Machine-learning estimates, not calculations

crystal & theory & remark & ideal work of separation [J/m^2] \\
\hline
K2SiF6(111)/TiO2(110) [P4_2/mnm] junction & surrogate r²SCAN+rVV10 & - & 0.2 \\
AuSn4(010)/Ca4P2O(001) junction & surrogate r²SCAN+rVV10 & this method failed a lab check: work of separation & 1.2 \\
Fd-3m LaRh2(110) on I-42d CdSnAs2(110) & surrogate r²SCAN+rVV10 & this method failed a lab check: work of separation & 2.2 \\
I41/amd Sn(100) on Pm-3m MgAu(110) & surrogate r²SCAN+rVV10 & - & 1.3 \\
TaN(10-11) [P-62m]/NiGe(001) junction & surrogate r²SCAN+rVV10 & - & 2.5 \\
Ti5Al2C3(0001)/hexagonal YSi2(10-11) junction & surrogate r²SCAN+rVV10 & - & 3.5 \\
Cu6Sn5(100)/Pt(111) junction & surrogate r²SCAN+rVV10 & - & 3.3 \\
SrSn(111)/HfSi(110) junction & surrogate r²SCAN+rVV10 & - & 1.6 \\
Sn(100)/RbH(110) junction & surrogate r²SCAN+rVV10 & this method failed a lab check: work of separation & 0.6 \\
LaZn5(11-21)/V3S(101) junction & surrogate r²SCAN+rVV10 & - & 3 \\
FeAl6(111)/HfSi(001) junction & surrogate r²SCAN+rVV10 & - & 2.5 \\
Y2BiO2(101)/Ir4Si5(001) junction & surrogate r²SCAN+rVV10 & - & 1.7 \\